# Values estimated by a neural network for possibly hypothetical materials (not first-principles results)

Q: What does ML-r²SCAN give for a neutral Sc monovacancy (V<sub>Sc</sub>) in Sc<sub>3</sub>CoRu<sub>2</sub> (space group P4/mmm, #123) (Sc-rich limit)?
A: The E<sub>f</sub> is 4.0 eV.

Q: What does ML-r2SCAN+U give for a neutral O monovacancy (V<sub>O</sub>) in ScH<sub>2</sub>CPO<sub>6</sub> (space group C2/m, #12) (O-rich limit)?
A: The E<sub>f</sub> is 4.3 eV.

Q: What does ML-r²SCAN give for a neutral Ba monovacancy (V<sub>Ba</sub>) in Zr<sub>4</sub>BaC<sub>3</sub> (space group P6<sub>3</sub>/mmc, #194) (Ba-rich limit)?
A: The E<sub>f</sub> is 1.3 eV.

Task: estimate the ML-r²SCAN result for a neutral C vacancy in InTi4C3 (space group P63/mmc) (C-rich).
Answer: E<sub>f</sub> 2.2 eV

Q: What does ML-r²SCAN give for a neutral Te monovacancy (V<sub>Te</sub>) in Zn<sub>3</sub>Te (space group Pm-3m, #221) (Te-rich limit)?
A: The E<sub>f</sub> is 0.9 eV.

Q: What does ML-r²SCAN give for a neutral Y monovacancy (V<sub>Y</sub>) in Y<sub>6</sub>C<sub>2</sub>NSe<sub>3</sub> (space group C2/m, #12) (Y-rich limit)?
A: The E<sub>f</sub> is 3.8 eV.

Q: What does ML-HSE06 give for a neutral O monovacancy (V<sub>O</sub>) in sodium germanate (Na<sub>2</sub>GeO<sub>3</sub>) (space group Cmc2<sub>1</sub>, #36) (O-rich limit)?
A: The E<sub>f</sub> is 3.6 eV.

Task: estimate the ML-r²SCAN result for a neutral Ir monovacancy (V<sub>Ir</sub>) in CaIrSn<sub>3</sub> (space group I4mm, #107) (Ir-rich limit).
Answer: E<sub>f</sub> 1.6 eV